ML-r²SCAN+U predicts that Zn6OF11 in #38 has a predicted volume deformation potential of the band gap a_V of -0.64 eV.
ML-DFT (r2SCAN) gives Fe9Ir in #123 a total DOS at the Fermi energy of 0.66 per eV per atom.
ML-r²SCAN shifted to the HSE06 gap gives Si(S2O5)(SO4) in Cc a long-wavelength index of refraction of 1.65.
ML-r²SCAN+rVV10 gives P4/mmm Ba2Nb5O9(001) on P42/mnm SnO2(100) an interface dipole (ID) of -3.60 eV.
ML-r²SCAN+rVV10 predicts that BiGaRuO6 in #19 has an energy advantage of parallel spin alignment over the best alternative arrangement of -52 meV per magnetic atom.
ML-r²SCAN+rVV10 predicts that Hg12H8O4 in #2 has an elastic stiffness C12 of 19 GPa.
ML-r²SCAN shifted to the HSE06 gap predicts that K3AgTh2O6 in #15 has a refractive-index anisotropy at 589 nm of 0.080.
ML-DFT (r2SCAN) gives AcPS4 in #142 a minimum phonon thermal conductivity of 0.511 W/m-K.
ML-r²SCAN+rVV10 predicts that O4N5In3 in P-1 has an elastic stiffness C13 of 38 GPa.
ML-DFT (r2SCAN) gives YScO2Se in #156 (at 300 K) a heat-capacity-weighted anharmonic phonon linewidth as a percentage of frequency of 1.48.
ML-DFT (r2SCAN) gives GdBaFe2Si2 in #129 an energy advantage of parallel spin alignment over the best alternative arrangement of -67 meV per magnetic atom.
ML-DFT (r2SCAN) gives Mg2Ni3P in #166 a transport spin polarisation of 11 %.
ML-r²SCAN+rVV10 predicts that Ag2GaInSe4 in #82 has a max. phononic bandgap width of 28 cm^-1.
ML-DFT (r2SCAN) gives MgAl5InRu2Rh3 in #187 a reflection dip wavelength λ_dip of 463 nm.
ML-DFT (r2SCAN) predicts that LaZrNbP3 in #11 has a L* of 71.2.
ML-r²SCAN+U and HSE06 predicts that Ti6OF11 in #117 has an elastic stiffness C44 of 23.8 GPa.